* Sb2SiS5 (P2_12_12, no. 18), Vac_{Sb}, in the growth that favours it most: ML-r²SCAN+rVV10 with HSE06 band edges (remark: further charges may be stable) formation energy ΔE_f with the Fermi level at the center of the bandgap 0.89 eV